Compound  Symmetry  Case  Method  Ionization potential [eV]
ordered W0.5Mo0.5Se2  P-3m1, No. 164  (0001) facet, from the bulk band edges  ML-HSE  5.25